Neither calculated nor measured, every value below is a machine-learned model's estimate of what the named method would find. Some random noise has been added.

Note on the Ga_Cd substitutional defect and the Nb interstitial in adjacent positions in the zinc-blende CdTe lattice: binding energy (drop in energy from two distant neutral defects to one neutral pair) with surrogate HSE06 is about 1.3 eV.
The surrogate HSE06 binding energy (separated minus paired, all defects neutral) for the nearest-neighbour configuration of Ge occupying one Zn site and a single Mo interstitial in ZnO (P63mc) is 0.4 eV.
Density functional theory with surrogate HSE06 puts the binding energy (energy released when two neutral defects form a neutral pair) for the C_i defect directly beside S at a site normally held by C in 4H-SiC at 0.98 eV.
The value we adopt for the surrogate HSE06 neutral-state binding energy of the first-neighbour pair formed by an extra Pt atom between lattice sites and one N atom in place of a host O atom in rutile TiO2 is 3.31 eV.
